# Approximate values from a learned model (not simulated directly)

1. CsAuCl3(112) [I4/mmm]/LaSb5O12(10-14) [R-3m] junction: ML-r²SCAN+rVV10 with HSE06 band edges valence band offset (CsAuCl3 relative to LaSb5O12) 1.1 eV
2. SrSb2O6(11-20) [P-31m]/TiO2(101) [P42/mnm] junction, fit 2: ML-r²SCAN+rVV10 with HSE06 band edges valence band offset (SrSb2O6 relative to TiO2) -1.7 eV
3. Nd2S3(101) [Pnma]/ZnS(110) [F-43m] junction: ML-r²SCAN+rVV10 with HSE06 band edges (remark: 4f levels left out) valence band offset (Nd2S3 relative to ZnS) 0.6 eV
4. CaO2H2(0001) [P-3m1]/MoSe2(0001) [P63/mmc] junction, fit 2: ML-r²SCAN+rVV10 with HSE06 band edges valence band offset (CaO2H2 relative to MoSe2) -0.8 eV